Formula, Space group, Case, Method, Remark, Result
SrAl4O7, "C2/c, monoclinic", "O-site C (C(O)), at the defect's most favorable μ limit", ML-r2SCAN with HSE06 band edges, further charges may be stable, defect formation energy E^f for a mid-gap Fermi level 4.01 eV
Y3MnAlO7, "P63, hexagonal", "(10-10) surface, from the bulk band edges", ML-HSE06, -, ionization potential (IP) 5.29 eV
tetragonal InGaAs2 (100) [zincblende (110)] grown on cubic ZnAl2S4 (110), -, -, ML-r2SCAN+rVV10, this method failed a lab check, W_sep 0.57 J/m^2
LaNF2, C2/m, "(401) surface, from the bulk band edges", ML-r2SCAN+U+rVV10, -, ionization potential (IP) 5.61 eV
Si8C7OFH, P3m1, -, ML-r2SCAN, -, estimated E_gap 1.81 eV
Cu3SiO5, "P21/m, monoclinic", -, "ML-r2SCAN, quasi-harmonic to first order", -, direction-averaged linear expansion coefficient αL(300 K) computed with the r2SCAN functional 8.1 ×10⁻⁶ K⁻¹
a-Al2O3 with an YIr overlayer, -, -, ML-r2SCAN, a learned potential made the glass; this method failed a lab check, "Φm,eff 3.50 eV"
Si (111)–AuGa interface, -, -, ML-r2SCAN with HSE06 band edges, this method failed a lab check, Schottky barrier to the conduction band 0.74 eV
a-Si22.8La17.2O37.2N22.8, -, -, ML-HSE06, a learned potential made the glass, estimated Eg (with band tails) 4.15 eV
Mg2Al10Cu3Ru7, "C2, monoclinic", -, ML-PBEsol, -, bulk modulus B0 165 GPa
"β-Al1.5In0.5O3/β-Al0.5In0.5GaO3 heterojunction, coherently strained to (001)-oriented β-Al0.25Ga1.75O3", -, -, an ML model of a dielectric-dependent hybrid + SOC, this method failed a lab check, ΔEv (β-Al1.5In0.5O3 relative to β-Al0.5In0.5GaO3) -0.50 eV
"KSbO3/SrSnO3 heterojunction, coherently strained to (001)-oriented BaSn0.25Ge0.75O3", -, -, an ML model of a dielectric-dependent hybrid + SOC, this method failed a lab check, ΔEc (SrSnO3 relative to KSbO3) 2.80 eV